Neural-network predictions for materials that may not exist

We ran ML-DFT-r2SCAN on tetragonal Rh$_4$MgGe$_3$ in P4/mmm and found that its visible light transmittance of a 10 nm film is 27.3 %.
We ran ML-DFT-r2SCAN on tetragonal Cr$_3$NiY$_2$Ge$_4$ in P$\bar{4}$m2 and found that its visible light transmittance of a 10 nm film is 25.5 %.
When tetragonal Mo$_5$Ti$_{11}$N$_{15}$ in P4mm is calculated with ML-DFT-r2SCAN, the visible light transmittance of a 10 nm film is 33.6 %.
We ran ML-DFT-r2SCAN on tetragonal Sm$_3$Co$_3$As$_3$Ir$_{18}$O$_5$ in P4/nmm and found that its visible light transmittance of a 10 nm film is 19.7 %.
We ran ML-DFT-r2SCAN on orthorhombic Rh$_2$MgCa$_2$ in Cmm2 and found that its visible light transmittance of a 10 nm film is 31.7 %.
We ran ML-DFT-r2SCAN on monoclinic Ga$_3$Ag$_3$Sr in P2$_1$/m and found that its visible light transmittance of a 10 nm film is 24.8 %.
We ran ML-DFT-r2SCAN on rhombohedral Ni$_4$CuZn$_5$Ti$_3$ZrP$_2$ in R$\bar{3}$m and found that its visible light transmittance of a 10 nm film is 23.8 %.
When trigonal RhIrMgSb$_2$ in P31m is calculated with ML-DFT-r2SCAN, the visible light transmittance of a 10 nm film is 34.2 %.
When orthorhombic Zn$_2$Pt in Pnnm is calculated with ML-DFT-r2SCAN, the visible light transmittance of a 10 nm film is 33.7 %.
When ScV4W in F-43m is calculated with ML-DFT-r2SCAN, the visible light transmittance of a 10 nm film is 11.5 %.
When orthorhombic La$_4$Si$_6$Ge$_2$AsIr$_7$ in Cmcm is calculated with ML-DFT-r2SCAN, the visible light transmittance of a 10 nm film is 30.6 %.
We ran ML-DFT-r2SCAN on tetragonal Rh$_2$Pd$_3$NiFe$_2$Y$_2$ in P$\bar{4}$m2 and found that its visible light transmittance of a 10 nm film is 19.9 %.
When orthorhombic Be$_2$PtSrSi in Imm2 is calculated with ML-DFT-r2SCAN, the visible light transmittance of a 10 nm film is 33.5 %.
We ran ML-DFT-r2SCAN on monoclinic Sc$_2$YLaTe$_4$ in P2/m and found that its visible light transmittance of a 10 nm film is 73.5 %.
We ran ML-DFT-r2SCAN on tetragonal In$_2$Pd$_2$Rh$_4$C in I4/mmm and found that its visible light transmittance of a 10 nm film is 21.3 %.
We ran ML-DFT-r2SCAN on BaInZnSc2 in I-4m2 and found that its visible light transmittance of a 10 nm film is 30.6 %.